In place of calculations or measurements, all entries below give a machine-learned model's estimate of what the named method would yield. Some random noise has been added.

Here the relaxed adhesion energy (work per area to split the interface, minimized over which surface keeps the impurity) for a layer of Ga (010) on a substrate of 4H-structured SiC (11-20) with 7.5 atoms of fluorine per square nanometre sandwiched between them (remark: this method failed its lab check) is given by ML-predicted r2SCAN+rVV10 as about 2.1 J m-2.
For a vacancy on the O sublattice next to Co on the Ti site in anatase (O2Ti), the binding energy E_b (neutral pair from neutral constituents, energy released on pairing) at the ML-predicted HSE06 level of theory is 2.9 eV.
ML-predicted r2SCAN puts the dopant segregation energy (best interface site relative to the semiconductor interior, negative if the interface is preferred) for magnesium at a site normally held by Si in the interfacial region of ZrGe/Si (111) (remark: an idealized interface) at -3.2 eV.
For reference, the ML-predicted r2SCAN+rVV10 work of adhesion (energy per area to part the interface into relaxed surfaces, leaving the impurity where the energy is lower) for Al (111) on MgF2 (110) with 8.8e14 atoms/cm² of chromium where the two meet (remark: this method failed a lab check: a work of adhesion's change between two substrates) is 0.7 J m-2.
The predicted segregation energy (energy change on moving the dopant from inside the semiconductor to its most stable interface site) for tungsten at an interstitial site at the interface of ScNiGa2 on Si (001) (remark: an idealized interface), using ML-predicted r2SCAN, is about -2.1 eV.
Question: For an interstitial boron atom at the interface that SiGe (110) forms with ZrGe2 (remark: an idealized interface), what is the segregation energy (minimum dopant energy over interface sites minus its energy within the semiconductor) in ML-predicted r2SCAN? Answer: -3.79 eV.
